Estimates for ideal, clean interfaces

[ML-estimated r2SCAN+rVV10] film of α-Mg₃Sb₂(0001) on rhombohedral CdCl₂(0001): W_sep = 0.28 J m-2
[ML-estimated r2SCAN+rVV10] CuAu(101) on top of Sn-terminated CaSnO₃(010) (orthorhombic perovskite type) (remark: this method failed a lab check: a work of adhesion's change between two substrates): W_sep = 1.41 J m-2
[ML-estimated r2SCAN+rVV10] film of tetragonal CoSn₂(110) on cubic SnF₃(100) (remark: this method failed a lab check: work of separation): W_sep = 0.51 J m-2
[ML-estimated r2SCAN+rVV10] film of orthorhombic Cu₂SnTe₃(101) on trigonal CaMg₂As₂(0001) (remark: this method failed a lab check: work of separation): W_sep = 0.94 J m-2